{"compound": "NaSbO3/YGaxLu1−xO3 (x = 0.75) heterojunction on AgSbO3(001)", "method": "an ML model of a dielectric-dependent hybrid+SOC", "remark": "this method failed a lab check", "valence-band offset (first layer minus the second layer) [eV]": -0.90}
{"compound": "AgTaO3/BiInxLu1−xO3 (x = 0.25) heterojunction on Ba0.5Ca0.5TiO3(001)", "method": "an ML model of a dielectric-dependent hybrid+SOC", "remark": "this method failed a lab check", "valence-band offset (first layer minus the second layer) [eV]": -0.52}
{"compound": "LaLuO3/BaxPb1−xTiO3 (x = 0.5) heterojunction on Ba0.5Ca0.5Hf0.5Ti0.5O3(001)", "method": "an ML model of a dielectric-dependent hybrid+SOC", "remark": "this method failed a lab check", "valence-band offset (first layer minus the second layer) [eV]": -0.37}
{"compound": "β-Ga2O3/β-Al0.25In0.5Ga1.25O3 heterojunction on β-In0.25Ga1.75O3(−201)", "method": "an ML model of a dielectric-dependent hybrid+SOC", "remark": "this method failed a lab check", "valence-band offset (first layer minus the second layer) [eV]": -0.27}